# Machine-learning estimates for known or invented materials

- Na2H2P2O7 [Fddd], (011) surface: ML-r2SCAN+U+rVV10 ionization potential 7.3 eV
- (0 0 1) tetragonal Al3LiSiAs2 surface [I4/mmm]: ML-r2SCAN+rVV10 ionization potential 3.7 eV
- (11-26) rhombohedral AlAcO3 surface [R-3c]: ML-DFT (r2SCAN) ionization potential 6.0 eV
- (10-10) hexagonal NaYbC2O6 surface [P6_3]: ML-DFT (r2SCAN) ionization potential 6.5 eV
- (1 1 0) orthorhombic CdMgSe2 surface [Pna2_1]: ML-DFT (r2SCAN) ionization potential 6.3 eV
- NiV2O6 [P-1], (010) surface: ML-DFT (r2SCAN) ionization potential 7.7 eV
- (1 2 3) tetragonal AlNO4 surface [P4_2/m]: ML-DFT (r2SCAN) ionization potential 7.8 eV
- (0 0 1) monoclinic Ca3B2O6 surface [C2/m]: ML-DFT (r2SCAN) ionization potential 5.4 eV
- (0 1 0) orthorhombic ZrIBr surface [Pnnm]: ML-r2SCAN+rVV10 ionization potential 3.9 eV
- NaCeAgS3 [P21/m], (10-1) surface: ML-DFT (r2SCAN) ionization potential 4.8 eV
- AcTh2NbO8 [I-42m], (102) surface: ML-DFT (r2SCAN) ionization potential 5.9 eV
- (1 0 1) monoclinic IrSr2SO6 surface [P2_1/c]: ML-DFT (r2SCAN) ionization potential 3.8 eV